Surrogate-model predictions

[surrogate HSE] monoclinic HfO2 [P21/c], Ca on Hf's site next to P on Hf's site (remark: shallow levels aren't counted): transition level above valence band (-1/-3) = 4.51 eV
[surrogate HSE] HfZrO4 (HZO) [No. 7], strontium–sulfur defect pair (SrZr–SO), ordered alloy structure (remark: shallow levels aren't counted): transition level above valence band (-2/-3) = 5.58 eV
[ML-HSE] alpha-quartz silicon dioxide, fluorine–silver defect pair (F_i–Ag_Si) (remark: shallow levels aren't counted): transition level above valence band (-1/-2) = 2.96 eV
[ML-predicted HSE] β-Ga2O3 [C2/m], S on O's site next to interstitial Ni (remark: shallow levels aren't counted): transition level above valence band (+1/0) = 3.24 eV
[surrogate HSE] alpha-aluminium oxide [No. 167], lanthanum–aluminum defect pair (LaAl–AlO) (remark: shallow levels aren't counted): transition level above valence band (+1/0) = 4.81 eV
[estimated HSE] 4H-silicon carbide, potassium–vacancy defect pair (K_i–V_Si) (remark: shallow levels aren't counted): transition level above valence band (0/-1) = 1.63 eV
[surrogate HSE] c-boron nitride, nickel–zirconium defect pair (Ni_i–Zr_B) (remark: shallow levels aren't counted): transition level above valence band (+3/+2) = 0.16 eV